Predictions of a model fitted to DFT for known or invented materials.

ML-r²SCAN run on film of V₂AlC on 3C-SiC(001) finished: interfacial energy γ = 1.4 J m-2
ML-r²SCAN run on film of TiAl on Ga₂AsSb(001) finished: interfacial energy γ = 0.5 J m-2
ML-r²SCAN run on film of TiRu on 4H-SiC(0001̄) finished: interfacial energy γ = 2.4 J m-2
ML-r²SCAN run on film of Rh₂P on GaAs(001) finished: interfacial energy γ = 1.1 J m-2
ML-r²SCAN run on film of RhSb on GaN(101̄0) finished: interfacial energy γ = 1.8 J m-2
ML-r²SCAN run on HfRh3 on 3C-SiC(001) finished: interfacial energy γ = 1.4 J m-2
ML-r²SCAN run on film of NiGa on ZnTe(110) finished: interfacial energy γ = 1.1 J m-2
ML-r²SCAN run on ErSb on α-Ga2O3(0001) finished: interfacial energy γ = -3.3 J m-2
ML-r²SCAN run on film of Ni₂In on ZnS(001) finished: interfacial energy γ = 0.4 J m-2
ML-r²SCAN run on film of VRh₃ on c-BN(110) finished: interfacial energy γ = 3.8 J m-2
ML-r²SCAN run on VPt2 on Cd2SeTe(001) finished: interfacial energy γ = 1.1 J m-2
ML-r²SCAN run on film of Pt₃In on Si(001), with segregated Er finished: interfacial energy γ = -1.4 J m-2
ML-r²SCAN run on Sc2Pt on InAlP2(001) finished: interfacial energy γ = -0.6 J m-2
ML-r²SCAN run on MgIr2 on SiGe(001) finished: interfacial energy γ = -0.2 J m-2
ML-r²SCAN run on Pt on InP(001) finished: interfacial energy γ = -1.0 J m-2
ML-r²SCAN run on Ni2Ge on AlN(000-1) finished: interfacial energy γ = 2.2 J m-2
ML-r²SCAN run on film of TiN on Si(110) finished: interfacial energy γ = 1.9 J m-2
ML-r²SCAN run on TaB2 on Si(001), with segregated Mo finished: interfacial energy γ = 1.3 J m-2
ML-r²SCAN run on film of PtBi₂ on Si(111) finished: interfacial energy γ = 0.3 J m-2
ML-r²SCAN run on film of PdTe₂ on AlAs(001) finished: interfacial energy γ = 0.6 J m-2
ML-r²SCAN run on film of Y₅Sn₃ on α-Ga₂O₃(112̄0) finished: interfacial energy γ = -5.1 J m-2
ML-r²SCAN run on film of Pd on diamond(110) finished: interfacial energy γ = 3.8 J m-2
ML-r²SCAN run on NbAl3 on AlGaSb2(001) finished: interfacial energy γ = 1.3 J m-2
ML-r²SCAN run on film of YRh₅ on CdTe(001) finished: interfacial energy γ = -0.3 J m-2
ML-r²SCAN run on Pd2B on diamond(001) finished: interfacial energy γ = 4.1 J m-2
ML-r²SCAN run on film of RhPb₂ on GaN(0001) finished: interfacial energy γ = 1.5 J m-2
ML-r²SCAN run on film of Ir₂Si on AlP(110) finished: interfacial energy γ = 0.7 J m-2
ML-r²SCAN run on film of TaPt₂ on ZnS(110) finished: interfacial energy γ = 1.5 J m-2
ML-r²SCAN run on HfZn2 on AlSb(110) finished: interfacial energy γ = 0.8 J m-2
ML-r²SCAN run on film of HfSi₂ on ZnO(0001) finished: interfacial energy γ = -3.1 J m-2
ML-r²SCAN run on film of TiNi on 6H-SiC(0001) finished: interfacial energy γ = 1.1 J m-2
ML-r²SCAN run on film of Ru₂Si on InP(110) finished: interfacial energy γ = 0.8 J m-2